{"compound": "Al₃O₃N", "space_group": "P2₁/m", "method": "ML-DFT-r2SCAN", "energy of formation [eV per atom]": -2.76}
{"compound": "NdAl₄Zn₈Cr", "space_group": "Cm", "method": "ML-DFT-r2SCAN", "resistivity at 300 K [μΩ cm]": 40.8}
{"compound": "MnTiV2O6", "space_group": "P1", "system": "neutral Mn vacancy, Mn-rich", "method": "ML-r2SCAN+U", "defect formation energy [eV]": 2.49}
{"compound": "Ca₂Sc₅S₈", "space_group": "I4/mmm", "system": "(110) surface plane", "method": "ML-DFT-r2SCAN", "surface energy [J/m²]": 0.56}
{"compound": "SnTaVO₆", "space_group": "P3̄1c", "method": "ML-r2SCAN+U", "hole mass [m_e]": 6.4}
{"compound": "BaPt₆B₂", "space_group": "R3̄m", "method": "ML-DFT-r2SCAN", "predicted band gap [eV]": 0.00}
{"compound": "Tc on amorphous Al2O3", "method": "ML-DFT-r2SCAN", "remark": "a learned potential made the glass", "unrelaxed work of separation [J/m²]": 2.18}
{"compound": "NaLiAl₂S₄", "space_group": "I4̄2d", "method": "ML-GW (G0W0@r2SCAN)", "predicted band gap [eV]": 5.76}
{"compound": "Si₀.₆₇B₀.₁₈Al₀.₁₅O₀.₈₉₈N₀.₆₂₄ glass", "method": "ML-r2SCAN+rVV10", "remark": "a learned potential made the glass", "density [g/cm³]": 2.59}
{"compound": "Cu₃Al₄AsS₆", "space_group": "R3", "system": "S vacancy, at the allowed chemical potentials that minimize its formation energy", "method": "ML-r2SCAN+rVV10 with HSE06 band edges", "remark": "further charges may be stable", "formation energy with Fermi level in mid gap [eV]": 2.29}
{"compound": "Ga(010) on an YAlO₃(100) (orthorhombic perovskite structure) substrate", "method": "ML-r2SCAN+rVV10 with HSE06 band edges", "electron barrier [eV]": 3.08}
{"compound": "Si₀.₄₃La₀.₃₆Y₀.₂₁O₀.₉₃N₀.₅₂₃ glass", "method": "an ML model of a learned potential", "density [g/cm³]": 4.84}
{"compound": "a-In₀.₉Ta₀.₁O₁.₆ on top of GaN", "method": "ML-r2SCAN with hybrid band edges", "remark": "a learned potential made the glass; this method failed a lab check", "electron barrier [eV]": -1.25}
{"compound": "C₂₈H₂₈N₂O₄", "space_group": "P1̄", "system": "Nᵢ migration, ion charge: 2, path: the easiest", "method": "ML-r2SCAN+rVV10 on a learned potential's paths", "migration barrier [eV]": 0.80}
{"compound": "Sr₄Zr₂PdSe₉S", "space_group": "P3̄1m", "method": "ML-r2SCAN+rVV10, without spin-orbit coupling, averaged at 300 K, over all directions", "mean hole mass [mₑ]": 0.82}
{"compound": "Re(0001) on a LaInO₃(001) (orthorhombic perovskite structure) substrate", "method": "ML-r2SCAN+rVV10 with HSE06 band edges", "electron barrier [eV]": 1.23}
{"compound": "BAs (boron arsenide)", "space_group": "F4̄3m", "system": "As vacancy diffusion, ion charge: -3, path: the easiest", "method": "ML-r2SCAN on a learned potential's paths", "migration barrier [eV]": 3.06}
{"compound": "TmNiAl", "space_group": "P6̄2m", "method": "ML-DFT-r2SCAN", "remark": "without LO-TO splitting", "top optical phonon [cm⁻¹]": 295}
{"compound": "Rb₂Li₂P₂Sb₆", "space_group": "C2/m", "method": "ML-r2SCAN+rVV10", "energy of formation [eV per atom]": -0.35}
{"compound": "PtIn₂GeS₅", "space_group": "P3₂", "method": "ML-DFT-r2SCAN", "remark": "without LO-TO splitting", "top optical phonon [cm⁻¹]": 397}
{"compound": "75.8SiO₂·24.2La₂O₃ glass", "method": "ML-DFT-r2SCAN", "remark": "a learned potential made the glass", "predicted gap with tail states [eV]": 4.57}
{"compound": "In0.625Ga0.375As0.6875P0.3125/In0.1875Ga0.8125As0.625Sb0.375 on AlAs(001)", "method": "ML-HSE06+SOC", "remark": "this method failed a lab check", "hole barrier from the first layer into the second [eV]": -0.56}
{"compound": "Sr6LaMn(BO3)6", "space_group": "P-1", "method": "ML-r2SCAN+U", "shear modulus [GPa]": 40.8}
{"compound": "NiAl(110) on a Li₂CO₃(001) (zabuyelite structure) substrate", "method": "ML-r2SCAN+rVV10 with HSE06 band edges", "electron barrier [eV]": 3.92}